Estimates for ideal, clean interfaces

Crystal; Theory; Remark; Result
hexagonal CdSe (11-20)/tetragonal SrMoO4 (112) junction; surrogate r²SCAN+rVV10; -; work per unit area to separate the interface into two free surfaces 0.51 J m-2
tetragonal HfH2 (112)/orthorhombic TiSi (210) junction; surrogate r²SCAN+rVV10; -; work per unit area to separate the interface into two free surfaces 2.45 J m-2
Fm-3m Cu(100) on R-3m Bi4Se3(0001); surrogate r²SCAN+rVV10; -; work per unit area to separate the interface into two free surfaces 1.17 J m-2
hexagonal Pt2Si3 (10-10)/L12 CuAu3 (100) junction; surrogate r²SCAN+rVV10; -; work per unit area to separate the interface into two free surfaces 2.55 J m-2
hexagonal WC (11-20)/tetragonal PdHg (110) junction; surrogate r²SCAN+rVV10; -; work per unit area to separate the interface into two free surfaces 2.64 J m-2
P21/m TaSe3(001) on Pm-3m CoAl(110); surrogate r²SCAN+rVV10; -; work per unit area to separate the interface into two free surfaces 1.63 J m-2
Pnma SrY2O4(001) on Pnma SrGd2O4(001); surrogate r²SCAN+rVV10; -; work per unit area to separate the interface into two free surfaces 2.18 J m-2
P63/mmc MnTe(0001) on P2/c MgWO4(110); surrogate r²SCAN+rVV10; -; work per unit area to separate the interface into two free surfaces 0.75 J m-2
I-42m Cu2ZnSiTe4(110) on Cmc21 BaZnF4(010); surrogate r²SCAN+rVV10; -; work per unit area to separate the interface into two free surfaces 0.37 J m-2
La(001) on CaWO4(112) (scheelite structure); surrogate r²SCAN+rVV10; this method failed a lab check: a work of adhesion's change between two substrates; reversible work per unit area to separate the interface into two free surfaces 1.19 J m-2
orthorhombic ZrGe2 (021)/hexagonal Zr5Al3C (10-10) junction; surrogate r²SCAN+rVV10; -; work per unit area to separate the interface into two free surfaces 2.71 J m-2
Pm-3m YMg(110) on Pm-3n Cr3Si(110); surrogate r²SCAN+rVV10; -; work per unit area to separate the interface into two free surfaces 3.2 J m-2
P63/mmc Ta2AlC(0001) on P6/mmm ZrB2(10-11); surrogate r²SCAN+rVV10; -; work per unit area to separate the interface into two free surfaces 4.61 J m-2
Y(0001) on Ru-ended RuSi(111) (caesium chloride structure); surrogate r²SCAN+rVV10; this method has passed no lab check, and failed one on pairs that react; reversible work per unit area to separate the interface into two free surfaces 3.92 J m-2
C2/c Cu6Sn5(100) on F-43m NbFeSb(110); surrogate r²SCAN+rVV10; this method failed a lab check: work of separation; work per unit area to separate the interface into two free surfaces 2.31 J m-2
interface between Pb (001) and B-ended TaB2 (0001) (aluminium diboride structure); surrogate r²SCAN+rVV10; this method has passed no lab check, and failed one on pairs that react; reversible work per unit area to separate the interface into two free surfaces 1.29 J m-2
WC-type MoP (10-11)/tetragonal SrHBr (001) junction; surrogate r²SCAN+rVV10; this method failed a lab check: work of separation; work per unit area to separate the interface into two free surfaces 0.7 J m-2
tetragonal YB4 (100)/cubic AgBr (100) junction; surrogate r²SCAN+rVV10; this method failed a lab check: work of separation; work per unit area to separate the interface into two free surfaces 1.67 J m-2
tetragonal TiAlN2 (001) [rock salt (100)]/tetragonal Ti4O5 (001) junction; surrogate r²SCAN+rVV10; -; work per unit area to separate the interface into two free surfaces 1.93 J m-2
orthorhombic Y3Ge5 (001)/orthorhombic SiSe2 (010) junction; surrogate r²SCAN+rVV10; this method failed a lab check: work of separation; work per unit area to separate the interface into two free surfaces 0.56 J m-2
tetragonal AgTaF6 (001)/rhombohedral AlF3 (01-12) junction; surrogate r²SCAN+rVV10; -; work per unit area to separate the interface into two free surfaces 0.75 J m-2
bcc Ta (100)/tetragonal Co2B (101) junction; surrogate r²SCAN+rVV10; -; work per unit area to separate the interface into two free surfaces 5.18 J m-2
tetragonal CoGa3 (001)/tetragonal YSi2 (001) junction; surrogate r²SCAN+rVV10; -; work per unit area to separate the interface into two free surfaces 3.01 J m-2
tetragonal InGaAs2 (100) [zincblende (110)]/α-Ge3N4 (10-10) junction; surrogate r²SCAN+rVV10; -; work per unit area to separate the interface into two free surfaces 1.62 J m-2
Pm-3m NbO(100) on Pm-3n V3Sn(100); surrogate r²SCAN+rVV10; -; work per unit area to separate the interface into two free surfaces 4.29 J m-2
cubic CoSi2 (111)/cubic Cu3Au (110) junction; surrogate r²SCAN+rVV10; -; work per unit area to separate the interface into two free surfaces 2.82 J m-2
B20 PdGa (111)/rhombohedral Bi2Te3 (0001) junction; surrogate r²SCAN+rVV10; this method failed a lab check: work of separation; work per unit area to separate the interface into two free surfaces 0.94 J m-2
cubic LaCd (110)/orthorhombic Ir2Si (010) junction; surrogate r²SCAN+rVV10; -; work per unit area to separate the interface into two free surfaces 3.35 J m-2
monoclinic Pd7Se2 (10-1)/orthorhombic Bi2GeO5 (100) junction; surrogate r²SCAN+rVV10; this method failed a lab check: work of separation; work per unit area to separate the interface into two free surfaces 1.18 J m-2
F-43m SiC(100) on P42/mnm GeO2(100); surrogate r²SCAN+rVV10; -; work per unit area to separate the interface into two free surfaces 4.14 J m-2
interface between Sc (0001) and ReB2 (10−10) (rhenium diboride structure); surrogate r²SCAN+rVV10; this method has passed no lab check, and failed one on pairs that react; reversible work per unit area to separate the interface into two free surfaces 5 J m-2
cubic ZnS (110)/skutterudite CoSb3 (110) junction; surrogate r²SCAN+rVV10; -; work per unit area to separate the interface into two free surfaces 0.7 J m-2